Co–Nb–Ge metallic glass (73 at.% Co, 20 at.% Nb and 7 at.% Ge) by ML-r2SCAN (remark: a learned potential made the glass) -> formation energy E_f 0.0 eV atom⁻¹
amorphous Bi63Al24Cu13 oxide by ML-r²SCAN+rVV10 (remark: a learned potential made the glass) -> formation energy E_f -1.7 eV atom⁻¹
amorphous Mg43Fe32Nb19C6 by ML-r2SCAN (remark: a learned potential made the glass) -> formation energy E_f 0.2 eV atom⁻¹
a-K–Al–N (66 at.% K, 11 at.% Al and 23 at.% N, ρ = 1.791 g/cm³) by ML-r²SCAN+rVV10 (remark: a learned potential made the glass) -> formation energy E_f -0.4 eV atom⁻¹
a-In–Al–Se (30 at.% In, 17 at.% Al and 53 at.% Se) by ML-r²SCAN+rVV10 (remark: a learned potential made the glass) -> formation energy E_f -0.7 eV atom⁻¹
a-SiTaOx (Si:Ta = 79:21) by ML-r²SCAN+rVV10 (remark: a learned potential made the glass) -> formation energy E_f -3.0 eV atom⁻¹
a-Ga–Si–Se (44 at.% Ga, 24 at.% Si and 32 at.% Se) by ML-r²SCAN+rVV10 (remark: a learned potential made the glass) -> formation energy E_f -0.2 eV atom⁻¹
a-GaBTiOx (Ga:B:Ti = 81:11:8) by ML-r²SCAN+rVV10 (remark: a learned potential made the glass) -> formation energy E_f -2.2 eV atom⁻¹